# Learned estimates of DFT results for known or invented materials

ML-r²SCAN gives WZr<sub>3</sub>Sb<sub>4</sub> (P3m1, No. 156) a plasma frequency along the direction where it is lowest of 2.2 eV.
ML-r²SCAN predicts that Ca<sub>9</sub>La<sub>17</sub>In<sub>2</sub>Co (P-3, No. 147) has a plasma frequency along the direction where it is lowest of 1.1 eV.
ML-r²SCAN predicts that Ca<sub>4</sub>Si<sub>7</sub>Ge<sub>4</sub>Ir<sub>2</sub>Pd (Cmm2, No. 35) has a plasma frequency along the direction where it is lowest of 2.0 eV.
ML-r²SCAN gives Mo4InC2P (P-6m2) a plasma frequency along the direction where it is lowest of 2.7 eV.
ML-r2SCAN+U gives Ce<sub>6</sub>TaO<sub>12</sub> (R-3, No. 148) a plasma frequency along the direction where it is lowest of 0.1 eV.
ML-r²SCAN predicts that Mn<sub>7</sub>PtN<sub>2</sub> (P4/mmm, No. 123) has a plasma frequency along the direction where it is lowest of 2.3 eV.
ML-r²SCAN gives Ta3NPo3 (P63/m) a plasma frequency along the direction where it is lowest of 1.1 eV.
ML-r2SCAN+rVV10 predicts that BaSrCuSi (R3m, No. 160) has a plasma frequency along the direction where it is lowest of 1.5 eV.
ML-r²SCAN predicts that La<sub>2</sub>Pd<sub>4</sub>InAl<sub>3</sub> (P-3m1, No. 164) has a plasma frequency along the direction where it is lowest of 3.1 eV.
ML-r²SCAN predicts that Pd<sub>7</sub>InBi<sub>2</sub>Pt<sub>2</sub> (C2/m, No. 12) has a plasma frequency along the direction where it is lowest of 3.0 eV.
ML-r²SCAN gives Ta<sub>3</sub>SnC<sub>2</sub> (P6<sub>3</sub>/mmc, No. 194) a plasma frequency along the direction where it is lowest of 3.7 eV.
ML-r²SCAN gives La<sub>4</sub>Pd<sub>2</sub>Rh (Fdd2, No. 43) a plasma frequency along the direction where it is lowest of 1.8 eV.
ML-r²SCAN predicts that Ga2SbO (R-3m) has a plasma frequency along the direction where it is lowest of 2.6 eV.
ML-r²SCAN gives BaMg<sub>6</sub>Ag<sub>2</sub> (P4/mmm, No. 123) a plasma frequency along the direction where it is lowest of 4.9 eV.
ML-r²SCAN gives ScZrCoSi<sub>2</sub> (Cm, No. 8) a plasma frequency along the direction where it is lowest of 1.8 eV.
ML-r²SCAN predicts that CrPd<sub>4</sub>I (C2/m, No. 12) has a plasma frequency along the direction where it is lowest of 1.8 eV.
ML-r²SCAN gives Zr<sub>5</sub>Mn<sub>4</sub>Al (Pmmm, No. 47) a plasma frequency along the direction where it is lowest of 1.3 eV.
ML-r2SCAN+rVV10 gives Sr<sub>6</sub>GaN<sub>2</sub> (R-3, No. 148) a plasma frequency along the direction where it is lowest of 1.3 eV.
ML-r²SCAN predicts that VZnNi<sub>4</sub> (C2/m, No. 12) has a plasma frequency along the direction where it is lowest of 3.0 eV.
ML-r²SCAN gives Sc<sub>6</sub>Ga<sub>2</sub>Ni<sub>4</sub>Ge<sub>3</sub> (I2<sub>1</sub>2<sub>1</sub>2<sub>1</sub>, No. 24) a plasma frequency along the direction where it is lowest of 1.6 eV.
ML-r²SCAN predicts that InAu4 (I4/m) has a plasma frequency along the direction where it is lowest of 7.6 eV.
ML-r²SCAN predicts that YSn<sub>8</sub>Te<sub>2</sub>Ir<sub>6</sub>PdS<sub>2</sub> (P-4m2, No. 115) has a plasma frequency along the direction where it is lowest of 1.3 eV.
ML-r2SCAN+rVV10 predicts that Sr6Ru2Cu (C2/m) has a plasma frequency along the direction where it is lowest of 1.8 eV.
ML-r²SCAN predicts that La<sub>2</sub>Rh<sub>4</sub>Pt<sub>3</sub> (Cmce, No. 64) has a plasma frequency along the direction where it is lowest of 2.8 eV.
ML-r²SCAN gives BaGaIn2 (Cmcm) a plasma frequency along the direction where it is lowest of 2.8 eV.
ML-r²SCAN predicts that Sc<sub>2</sub>MgAu<sub>3</sub> (P-3m1, No. 164) has a plasma frequency along the direction where it is lowest of 4.3 eV.
ML-r2SCAN+rVV10 predicts that Si<sub>2</sub>BiAs (R-3m, No. 166) has a plasma frequency along the direction where it is lowest of 3.8 eV.
ML-r²SCAN gives La<sub>7</sub>ZrNb<sub>3</sub>Rh<sub>6</sub>W<sub>12</sub> (P6<sub>3</sub>mc, No. 186) a plasma frequency along the direction where it is lowest of 2.0 eV.
ML-r²SCAN gives Ca2In4SnAg3 (P-4m2) a plasma frequency along the direction where it is lowest of 3.0 eV.
ML-r²SCAN gives Pd<sub>2</sub>O(SO<sub>4</sub>) (C2/m, No. 12) a plasma frequency along the direction where it is lowest of 0.3 eV.
ML-r²SCAN gives ScIrMg (P4/nmm, No. 129) a plasma frequency along the direction where it is lowest of 3.4 eV.
ML-r²SCAN gives Bi$_{2}$IrCa$_{5}$ (Pmma) a plasma frequency along the direction where it is lowest of 0.9 eV.